Estimates for ideal, clean interfaces

With ML-r2SCAN+rVV10, we obtain for Pnma ZrGe(110) on Fm-3m HgF2(100) (remark: this method failed a lab check: work of separation) an ideal work of separation of 3.47 J/m^2.
Calculations on I41/amd MoB(001) on Pm-3m HoHg(100) with ML-r2SCAN+rVV10 yield an ideal work of separation of 3.41 J/m^2.
Calculations on V6Si5(110) grown on RuAl(111) with ML-r2SCAN+rVV10 yield an ideal work of separation of 5.65 J/m^2.
Calculations on SrHg(111) grown on ThTe(111) with ML-r2SCAN+rVV10 yield an ideal work of separation of 2.15 J/m^2.
Calculations on K3AuO(110) grown on Gd2Ti2O7(110) with ML-r2SCAN+rVV10 yield an ideal work of separation of 1.24 J/m^2.
Calculations on TiSi2(021) (Cmcm) grown on cubic ZrO2(110) with ML-r2SCAN+rVV10 (remark: this method failed a lab check: work of separation) yield an ideal work of separation of 1.13 J/m^2.
Calculations on P4/nmm LaCuOSe(100) on Fd-3m MgRh2O4(110) with ML-r2SCAN+rVV10 yield an ideal work of separation of 2.27 J/m^2.
With ML-r2SCAN+rVV10, we obtain for Fd-3m HfMo2(110) on I4/mcm Mo2B(101) an ideal work of separation of 6.01 J/m^2.
Calculations on YZn(100) grown on rhombohedral LaAlO3(0001) with ML-r2SCAN+rVV10 (remark: this method failed a lab check: work of separation) yield an ideal work of separation of 1.42 J/m^2.
With ML-r2SCAN+rVV10, we obtain for a Pt(111) coating on N-terminated ε-Fe2N-type Ta2N(0001) (remark: this method has passed no lab check, and failed one on pairs that react) an ideal work of separation of 2.52 J/m^2.
Calculations on β-W(110) grown on V2GaC(0001) with ML-r2SCAN+rVV10 yield an ideal work of separation of 5.47 J/m^2.
Calculations on TaRu(110) grown on Ta2N(0001) with ML-r2SCAN+rVV10 yield an ideal work of separation of 5.66 J/m^2.
Calculations on Fm-3m LaSb(100) on Pnma Mg2SiO4(100) with ML-r2SCAN+rVV10 (remark: this method failed a lab check: work of separation) yield an ideal work of separation of 1.04 J/m^2.
Calculations on monoclinic MoO2(010) grown on Ni3Si(111) with ML-r2SCAN+rVV10 yield an ideal work of separation of 1.69 J/m^2.
Calculations on F-43m AlP(100) on Fm-3m LaN(100) with ML-r2SCAN+rVV10 yield an ideal work of separation of 2.12 J/m^2.
Calculations on V3S(110) grown on InGaSb2(100) [zincblende (110)] with ML-r2SCAN+rVV10 (remark: this method failed a lab check: work of separation) yield an ideal work of separation of 1.58 J/m^2.
Calculations on P63/m Nb3Se4(11-20) on Pnma PtSi(100) with ML-r2SCAN+rVV10 yield an ideal work of separation of 1.45 J/m^2.
With ML-r2SCAN+rVV10, we obtain for Pt2Ge3(001) grown on V3Ge(100) an ideal work of separation of 3.19 J/m^2.
Calculations on CoSn(0001) grown on Er(0001) with ML-r2SCAN+rVV10 yield an ideal work of separation of 3.71 J/m^2.
Calculations on δ-NbN(100) grown on YCo5(11-21) with ML-r2SCAN+rVV10 yield an ideal work of separation of 3.08 J/m^2.
Calculations on RuSb2(101) grown on BaNiO3(11-20) with ML-r2SCAN+rVV10 yield an ideal work of separation of 1.3 J/m^2.
Calculations on a Cd(0001) coating on antifluorite-type Li2O(111) with ML-r2SCAN+rVV10 (remark: this method failed a lab check: a work of adhesion's change between two substrates) yield an ideal work of separation of 0.46 J/m^2.
Calculations on cubic ZrO2(111) grown on CaCd2Sb2(0001) with ML-r2SCAN+rVV10 yield an ideal work of separation of 0.49 J/m^2.
Calculations on PrHg(111) grown on TaNi3(010) with ML-r2SCAN+rVV10 yield an ideal work of separation of 3.43 J/m^2.
With ML-r2SCAN+rVV10, we obtain for Sr2Ta2O7(010) grown on MgSiAs2(001) an ideal work of separation of 0.62 J/m^2.
Calculations on Pm-3m Ti3AlN(110) on I41md NbP(101) with ML-r2SCAN+rVV10 yield an ideal work of separation of 4.54 J/m^2.
With ML-r2SCAN+rVV10, we obtain for P63/mcm Sc5Si3(10-10) on Immm LiC(101) (remark: this method failed a lab check: work of separation) an ideal work of separation of 1.47 J/m^2.
With ML-r2SCAN+rVV10, we obtain for Pm-3m VRh3(110) on Fm-3m Au(111) an ideal work of separation of 3.32 J/m^2.
With ML-r2SCAN+rVV10, we obtain for SrP(10-10) grown on UO3(110) an ideal work of separation of 1.93 J/m^2.
With ML-r2SCAN+rVV10, we obtain for an Al(111) coating on monazite-type LaPO4(010) (remark: this method failed a lab check: a work of adhesion's change between two substrates) an ideal work of separation of 0.57 J/m^2.
With ML-r2SCAN+rVV10, we obtain for Pd20Te7(11-20) grown on MnGa(001) an ideal work of separation of 3.41 J/m^2.
Calculations on Ti3O(10-10) grown on PtTe(0001) with ML-r2SCAN+rVV10 yield an ideal work of separation of 2.31 J/m^2.